ML-r2SCAN predicts that amorphous Al85Zr9Ti6 oxynitride with 6% N (remark: a learned potential made the glass) has a static dielectric constant of 10.7.
ML-r2SCAN predicts that amorphous Y50Al47Ni3 oxide (remark: a learned potential made the glass) has a static dielectric constant of 13.9.
ML-r2SCAN gives amorphous S57Si27Zn16 (remark: a learned potential made the glass) a static dielectric constant of 7.32.
ML-r2SCAN predicts that amorphous Al2O3–P2O5 (63 mol% Al2O3, 37 mol% P2O5) (remark: a learned potential made the glass) has a static dielectric constant of 5.82.
ML-r2SCAN predicts that amorphous Ta2O5-HfO2-Nb2O5 (molar ratio 68.4:24.6:7) (remark: a learned potential made the glass) has a static dielectric constant of 19.0.
ML-r2SCAN gives amorphous Zn59Ga21Mo20 oxide (remark: a learned potential made the glass) a static dielectric constant of 13.5.
ML-r2SCAN predicts that amorphous CaO–B2O3–SiO2 (70.3 mol% CaO, 9.9 mol% B2O3, 19.8 mol% SiO2) (remark: a learned potential made the glass) has a static dielectric constant of 10.5.
ML-r2SCAN gives amorphous La2O3–Ta2O5–TiO2 (28.7 mol% La2O3, 26.4 mol% Ta2O5, 45 mol% TiO2) (remark: a learned potential made the glass) a static dielectric constant of 22.8.
ML-r2SCAN gives amorphous Si51Sr31B18 oxynitride with 58% N (remark: a learned potential made the glass) a static dielectric constant of 9.5.
ML-r2SCAN predicts that amorphous Al2O3–La2O3–TiO2 (40.7 mol% Al2O3, 28.8 mol% La2O3, 30.5 mol% TiO2) (remark: a learned potential made the glass) has a static dielectric constant of 16.6.
ML-r2SCAN gives amorphous SiO2–Y2O3–Ta2O5 (72.6 mol% SiO2, 15.9 mol% Y2O3, 11.5 mol% Ta2O5) (remark: a learned potential made the glass) a static dielectric constant of 8.8.
ML-r2SCAN gives amorphous Si88B12 oxynitride with 11% N (remark: a learned potential made the glass) a static dielectric constant of 4.06.
ML-r2SCAN gives amorphous Ta2O5-P2O5 (molar ratio 93:7) (remark: a learned potential made the glass) a static dielectric constant of 17.7.
ML-r2SCAN gives amorphous Ti55Si33Mg12 oxide (remark: a learned potential made the glass) a static dielectric constant of 13.6.
ML-r2SCAN gives amorphous Al0.69P0.31O1.41N0.27 (remark: a learned potential made the glass) a static dielectric constant of 7.24.
ML-r2SCAN gives amorphous TiO2-ZrO2 (molar ratio 58:42) (remark: a learned potential made the glass) a static dielectric constant of 27.6.